Q: What does ML-r2SCAN meta-GGA give for a neutral Te vacancy in Si2Te in I-42m (Te-rich)?
A: The defect formation energy is 2.17 eV.

Q: What does ML-r2SCAN meta-GGA give for the (101) VCoP2 surface in #26?
A: The work function is 4.99 eV.

Task: estimate the ML-HSE06 hybrid DFT result for Y2LuScCu4O8 in #166.
Answer: estimated band gap 3.88 eV

Q: What does ML-r²SCAN+rVV10 give for KInH in R-3m?
A: The energy of formation is -0.23 eV/atom.

Q: What does ML-r2SCAN meta-GGA give for ZrRu2 on InGaP2(110)?
A: The interface energy is 0.04 J/m².

Q: What does ML-r²SCAN+rVV10 with HSE06 band edges give for monoclinic Zn2V2O7 (110) contacted by face-centered cubic Ac (100) (remark: this method failed a lab check)?
A: The electron barrier is 0.29 eV.

Task: estimate the ML-DD-RSH-CAM result for a Se_Ti center in CsNaTiSe3 in #63 (remark: further charges may be stable).
Answer: transition level above valence band (0/-1) 1.70 eV

Task: estimate the ML-r²SCAN with HSE06's shift result for non-crystalline B0.56Sr0.44O0.64N0.427 (remark: a learned potential made the glass; this method failed a lab check).
Answer: estimated Tauc gap 4.33 eV

Q: What does ML-r²SCAN+rVV10 give for Im-3m Na(100) on Fm-3m YN(100) (remark: this method failed a lab check)?
A: The work of separation is 0.49 J/m².

Task: estimate the ML-r²SCAN with HSE06 band edges result for TiZn2 on Ge(001) (remark: this method failed a lab check).
Answer: electron barrier 0.47 eV

Q: What does ML-r²SCAN+rVV10 with HSE06 band edges give for K (110)/rock salt-structured SrO (001)?
A: The electron barrier is 1.51 eV.

Task: estimate the ML-r²SCAN with HSE06's shift result for non-crystalline 52HfO2–37ZrO2–11SiO2 (mol%) (remark: a learned potential made the glass; this method failed a lab check).
Answer: estimated Tauc gap 5.32 eV